A machine-learned model estimated all of the following values to approximate the stated functional; they are not calculations or measurements. Some random noise has been added.

The pair stabilization energy (energy saved by combining two neutral defects into a neutral complex) that ML-predicted HSE06 assigns to a vacancy left by a missing B atom adjacent to Sc at an interstitial site in BAs is 3.52 eV.
The ML-predicted HSE06 number for the neutral binding energy (referenced to the two isolated neutral defects, positive if pairing is favoured) of the W interstitial directly beside interstitial H in α-Al2O3 is about 1.97 eV.
With ML-predicted HSE06, the complex binding energy (sum of the two neutral formation energies minus that of the neutral pair) for the nearest-neighbour configuration of Cr occupying one Ge site and a single Fe interstitial in quartz-type GeO2 is 3.9 eV.
If ML-predicted HSE06 is used for a single Zn interstitial next to substitutional Sb on the O site in anatase TiO2, the resulting binding energy (drop in energy from two distant neutral defects to one neutral pair) is 0.9 eV.
If ML-predicted HSE06 is used for the As-on-Ga substitution and the Na interstitial side by side in InGaZnO4 (remark: all defects neutral), the resulting defect-defect binding energy is 0.59 eV.
